Estimates for ideal, clean interfaces

ML-predicted r²SCAN+rVV10 run on P3̄m1 CaMg₂As₂ (0001) covered by P6₃/mmc thallium indium disulfide (0001) finished: ideal work of separation (W_sep) = 0.29 J/m²
ML-predicted r²SCAN+rVV10 run on R3̄c Ba₃W₂O₉ (011̄2) covered by P6̄m2 zirconium monotelluride (101̄1) (remark: this method failed a lab check: work of separation) finished: ideal work of separation (W_sep) = 1.22 J/m²
ML-predicted r²SCAN+rVV10 run on Im3̄m tungsten (110) covered by P6̄m2 niobium nitride (101̄0) finished: ideal work of separation (W_sep) = 3.73 J/m²
ML-predicted r²SCAN+rVV10 run on I4/mmm Ca₄As₂O (101) covered by Pm3̄m AuZn (110) (remark: this method failed a lab check: work of separation) finished: ideal work of separation (W_sep) = 1.4 J/m²
ML-predicted r²SCAN+rVV10 run on Pnma nickel germanide (001) covered by Pm3̄m MgPd (110) finished: ideal work of separation (W_sep) = 2.3 J/m²
ML-predicted r²SCAN+rVV10 run on R-3m Bi(0001) on R-3m RbNdO2(10-14) (remark: this method failed a lab check: work of separation) finished: ideal work of separation (W_sep) = 0.39 J/m²
ML-predicted r²SCAN+rVV10 run on Im3̄m sodium (110) covered by Pm3̄m LaCd (110) finished: ideal work of separation (W_sep) = 0.79 J/m²
ML-predicted r²SCAN+rVV10 run on Pnma BaBr2(001) on I4/mmm Ba2ZnN2(001) finished: ideal work of separation (W_sep) = 0.58 J/m²
ML-predicted r²SCAN+rVV10 run on Im3̄m Ir₃Ge₇ (100) covered by Pm3̄m YMg (100) finished: ideal work of separation (W_sep) = 3.26 J/m²
ML-predicted r²SCAN+rVV10 run on P6/mmm YCo5(10-10) on Cmcm BaZnOS(011) (remark: this method failed a lab check: work of separation) finished: ideal work of separation (W_sep) = 1.62 J/m²
ML-predicted r²SCAN+rVV10 run on R3̄m arsenic (0001) covered by P6₃/mmc Pt₂Si₃ (0001) finished: ideal work of separation (W_sep) = 1.71 J/m²
ML-predicted r²SCAN+rVV10 run on Fm3̄m rubidium selenide (110) covered by Fm3̄m platinum (100) (remark: this method failed a lab check: work of separation) finished: ideal work of separation (W_sep) = 1.39 J/m²
ML-predicted r²SCAN+rVV10 run on P6₃/mmc lanthanum (0001) covered by C2/m Hf₂Te (001) finished: ideal work of separation (W_sep) = 1.63 J/m²
ML-predicted r²SCAN+rVV10 run on Fm3̄m ceria (111) covered by P3̄m1 tin disulfide (0001) finished: ideal work of separation (W_sep) = 0.55 J/m²
ML-predicted r²SCAN+rVV10 run on R3̄c ferric oxide (011̄2) covered by Pna2₁ zinc germanium nitride (010) finished: ideal work of separation (W_sep) = 2.73 J/m²
ML-predicted r²SCAN+rVV10 run on P2₁2₁2₁ barium germanate (001) covered by F4̄3m LuNiSb (110) finished: ideal work of separation (W_sep) = 0.97 J/m²